Machine-learning estimates for materials that may not exist (not simulated directly).

Crystal & Symmetry & Method & Rigidity modulus [GPa] \\
\hline
P$_{3}$I$_{2}$O$_{15}$ & P3m1, trigonal & ML-LDA & 28.5 \\
Sn$_{4}$Cu$_{7}$P$_{2}$ & P4$_{3}$32, cubic & ML-r2SCAN & 34.7 \\
CrZnCa$_{2}$N$_{4}$ & Pmn2$_{1}$, orthorhombic & ML-r2SCAN & 36.6 \\
SrSi4O9 & P21 & ML-r2SCAN & 52 \\
RuSrBa$_{6}$ & C2/c, monoclinic & ML-r2SCAN & 5.7 \\
PtSc$_{3}$B$_{3}$ & Cmcm, orthorhombic & ML-r2SCAN & 91 \\
Nd3HgN & Pm-3m & ML-r2SCAN+rVV10 & 51 \\
Sn$_{4}$Co$_{6}$Cr$_{3}$NbBe$_{2}$ & P4/nmm, tetragonal & ML-r2SCAN & 81 \\